Machine-learning estimates for materials that may not exist.

When VPbSe₆ (space group C2/m) is calculated with ML-r²SCAN+rVV10, the shear modulus is 11.8 GPa.
We ran ML-r2SCAN meta-GGA on TaIrMgO₆ (space group P4₂nm) and found that its shear modulus is 95 GPa.